# ML estimates for real and hypothetical materials

We ran ML-r²SCAN on the interface between MgAg and Si (110) and found that its interfacial energy γ is 0.9 J m-2. We ran ML-r²SCAN+rVV10 with HSE06 band edges on a film of rhombohedral RbHoO₂ (101̄4) on trigonal SiO₂ (011̄1) (remark: 4f levels left out) and found that its valence band discontinuity ΔE_v (positive if higher in RbHoO₂) is 2.9 eV. When tetragonal Al₂SbAsO₈ (P4̄2₁m, #113) is calculated with ML-HSE06, the predicted E_gap is 3.6 eV. We ran ML-r²SCAN on monoclinic TaV₅C₄ (001) (C2/m, #12) and found that its surface energy γ is 2.8 J m-2. We ran ML-r²SCAN on triclinic Bi₂Cu₅B₄O₁₄ (11̄4) (P1̄, #2) (from the bulk band edges) and found that its ionisation energy is 5.6 eV. We ran ML-r²SCAN+rVV10 on rhombohedral Cs₄CdW₂O₆F₆ (0001) (R3̄m, #166) and found that its ionisation energy is 5.7 eV. We ran ML-r²SCAN on La8NiAu2 (C2/m) and found that its predicted E_gap is 0.0 eV. We ran ML-r²SCAN+rVV10 on the (20-1) surface of BaBiO(AsO4) (C2/m) and found that its ionisation energy is 5.6 eV. We ran ML-r²SCAN+rVV10 on tetragonal TiAlN₂ (001) [rock salt (100)] with an orthorhombic Ba₂ZnAs₂ (010) overlayer (remark: this method failed a lab check) and found that its work of interfacial separation is 0.9 J m-2. When melt-quenched amorphous Al₄₂C₃₅H₂₃ (2.448 g/cm3) is calculated with ML-r²SCAN (remark: a learned potential made the glass), the total dielectric constant (electronic + ionic) is 11. We ran ML-HSE06 + SOC on the InAlAs (In fraction 0.5625)/In₀.₀₆₂₅Ga₀.₉₃₇₅As₀.₄₃₇₅Sb₀.₅₆₂₅ heterojunction, pseudomorphic on GaP₀.₅₆₂₅Sb₀.₄₃₇₅(001) (remark: this method failed a lab check) and found that its conduction band discontinuity ΔE_c (positive if higher in In₀.₀₆₂₅Ga₀.₉₃₇₅As₀.₄₃₇₅Sb₀.₅₆₂₅) is 0.1 eV. We ran ML-r²SCAN+rVV10 with HSE06 band edges on a film of rhombohedral KLaTe₂ (011̄2) on hexagonal CdS (101̄0) and found that its valence band discontinuity ΔE_v (positive if higher in KLaTe₂) is 0.8 eV. We ran ML-r²SCAN+rVV10 on K(110) on ZrO2(−111) (baddeleyite structure) (remark: this method failed a lab check) and found that its work of separation (WoS) is 0.5 J m-2. We ran ML-r²SCAN+rVV10 with HSE06 band edges on Ba(110) on Sn-ended CaSnO3(010) (orthorhombic perovskite structure) and found that its n-type SBH is 0.2 eV. We ran ML-r²SCAN on trigonal ScTiSbO₆ (P312, #149) and found that its electronic contribution to the dielectric constant is 4.8. When the β-Ga₂O₃/β-(Al₀.₆₂₅Ga₀.₃₇₅)₂O₃ heterojunction, pseudomorphic on β-Al₀.₇₅Ga₁.₂₅O₃(001) is calculated with an ML model of a dielectric-dependent hybrid + SOC (remark: this method failed a lab check), the valence band discontinuity ΔE_v (positive if higher in β-Ga₂O₃) is 0.2 eV.